ML-DFT-r2SCAN gives ThNi2IrRu2 in Imm2 a reflectivity at 450 nm of 61.0 %.